Output of a DFT surrogate for real and hypothetical materials (not calculations).

We ran ML-r²SCAN on Ba₂PdC₄ (space group I4/mmm) and found that its predicted energy gap is 0.6 eV.

We ran ML-r2SCAN+D3 on amorphous Si₁₂S₈₈ (at.%) (remark: a learned potential made the glass) and found that its predicted band gap Eg excluding band-tail states is 2.6 eV.

We ran ML-r²SCAN on Sc₂TaC₃ (space group P3̄m1) and found that its direction-averaged coefficient of linear thermal expansion (CLTE) at 300 K is 7 ppm/K.

When amorphous N₄₂Si₅₈ (mass density 1.777 g cm⁻³) is calculated with ML-r2SCAN+rVV10 (remark: a learned potential made the glass), the formation energy per atom (E_form) is -0.5 eV per atom.

We ran ML-r2SCAN+rVV10 on amorphous Sb₂₅Te₄₂Se₃₃ (at.%) (remark: a learned potential made the glass) and found that its Young's modulus E is 20 GPa.

When Ni(111)/YAlO₃(010) is calculated with ML-r2SCAN+rVV10 (remark: this method failed a lab check), the W_sep is 2.1 J/m².

When amorphous La₂O₃–SiO₂ (37.9 mol% La₂O₃, 62.1 mol% SiO₂) is calculated with ML-r²SCAN (remark: a learned potential made the glass), the formation energy per atom (ΔEf) is -3.4 eV per atom.

When La₂MnSnO₆ (space group P2₁/c) is calculated with ML-r2SCAN+U, the shear modulus G is 61 GPa.

When a (110)-oriented Sc₃Al₃Te₄Pt₂ surface (space group Cmcm) is calculated with ML-GGA-PBEsol, the E_surf is 0.7 J/m².

When Ge₅Au₄Zn (space group P4/mmm) is calculated with ML-r²SCAN, the shear modulus G is 15 GPa.

We ran ML-r²SCAN on a (201)-oriented Ba₄Y₂O₉ surface (space group P2₁/c) and found that its ionisation energy is 3.5 eV.

We ran an ML model of a dielectric-dependent hybrid+SOC on the junction between β-Al₁.₂₅Ga₀.₇₅O₃ and β-Al₀.₅Ga₁.₅O₃ grown on β-In₀.₂₅Ga₁.₇₅O₃(010) (remark: this method failed a lab check) and found that its valence-band offset (β-Al₁.₂₅Ga₀.₇₅O₃ minus β-Al₀.₅Ga₁.₅O₃) is -0.1 eV.

We ran ML-r2SCAN+rVV10 on amorphous In44Zn39Hf17 oxide (remark: a learned potential made the glass) and found that its density ρ is 7.0 g/cm^3.

We ran ML-HSE06+D3 on Ag₂MgTe₂ (space group R3̄m) and found that its predicted energy gap is 1.0 eV.

We ran ML-r2SCAN+rVV10 with HSE06 band edges on fluorine incorporated on the sulfur sublattice in molybdenum sulfide selenide (MoSeS) (space group P3̄m1) (remark: further charges may be stable) and found that its (+/0) defect level above the top of the valence band is 0.5 eV.

We ran ML-r2SCAN+rVV10 on amorphous C₆₆H₂₅Si₉ (mass density 3.136 g cm⁻³) (remark: a learned potential made the glass) and found that its formation energy per atom (E_form) is 0.4 eV per atom.

We ran ML-HSE06 on a learned potential's paths on migration of the silicon interstitial in ordered SiTe₀.₀₆₂₅S₁.₉₃₇₅ (space group C2) (ion charge: 1, path: the easiest) and found that its migration energy ΔEm is 1.1 eV.

We ran ML-r²SCAN on CeY₂N₃ (space group P3̄m1) and found that its intraband plasma frequency is 2.3 eV.

We ran ML-r2SCAN+rVV10 on a (001)-oriented Sc₇Ta₂Ru₁₁ surface (space group P4/mmm) and found that its E_surf is 2.6 J/m².

We ran ML-r²SCAN on a neutral gold vacancy defect in Au₂Fe₃Pt₃ (space group Cm) (Au-rich) and found that its formation enthalpy is 0.8 eV.

When amorphous Ti69Si31 oxynitride with 28% N is calculated with ML-r²SCAN (remark: a learned potential made the glass), the formation energy per atom (ΔEf) is -2.3 eV per atom.

We ran ML-r2SCAN+rVV10 on the (100) surface of Rb4HgO3 (space group P21) (from the bulk band edges) and found that its ionisation energy is 2.3 eV.

When MgBr2 (space group Pnma) is calculated with ML-r2SCAN+rVV10 (remark: without LO-TO splitting), the highest phonon wavenumber at q = 0 (without LO–TO splitting) is 305 cm⁻¹.

When amorphous Si₀.₅₇Y₀.₃Ge₀.₁₃O₁.₄₆N₀.₂₆ is calculated with ML-r²SCAN (remark: a learned potential made the glass), the static dielectric constant ε0 is 9.